Estimated by a model fitted to DFT

An arsenic atom occupying an oxygen site next to magnesium in place of one aluminum atom in α-Al2O3 was studied in surrogate HSE06 (remark: shallow levels aren't counted), where its thermodynamic +1/0 level above the valence band equals 2.39 eV.

Al on Si's site next to a vacancy of Si in α-quartz SiO2 (P3221) was studied in ML-HSE06 (remark: shallow levels aren't counted), where its transition level above valence band (-2/-3) equals 5.5 eV.

The C_O-N_O pair in wurtzite ZnO was studied in estimated HSE06 (remark: shallow levels aren't counted), where its +1/-1 charge-state transition energy above the VBM equals 1.96 eV.

Within estimated HSE06, a defect pair of Hf-site C and a vanadium interstitial in monoclinic HfO2 (P2_1/c, no. 14) (remark: shallow levels aren't counted) is found to have a transition level above valence band (+3/+2) of 2.66 eV.

The Si_O-Sn_Ga pair in beta-Ga2O3 (C2/m) was studied in ML-estimated HSE06 (remark: shallow levels aren't counted), where its energy of the 0/-1 transition above the valence band top equals 3.08 eV.

Within surrogate HSE06, C on Sn's site next to interstitial K in rutile SnO2 (P42/mnm) (remark: shallow levels aren't counted) is found to have a transition level for +2/+1 relative to the VBM of 0.36 eV.

Within estimated HSE06, Sb on Ga's site next to a vacancy of Ga in zinc-blende GaAs (remark: shallow levels aren't counted) is found to have a ε(0/-1) − E_V of 0.28 eV.

Within ML-HSE06, the S_O-W_Hf pair in Hf0.5Zr0.5O2 in hafnia's polar orthorhombic form, with Hf and Zr in alternate (001) planes (remark: shallow levels aren't counted) is found to have a ε(+2/+1) − E_V of 3.19 eV.

Ca on C's site next to vanadium (V, which isn't a vacancy) on Si's site in 4H-SiC (P63mc) was studied in surrogate DFT-HSE06 (remark: shallow levels aren't counted), where its (+1/0) donor level above the valence band equals 1.24 eV.

K on the Zr sublattice immediately neighbouring the Zr monovacancy in monoclinic ZrO2 was studied in ML-predicted HSE06 (remark: shallow levels aren't counted), where its (-5/-7) level measured from the valence band maximum equals 2.94 eV.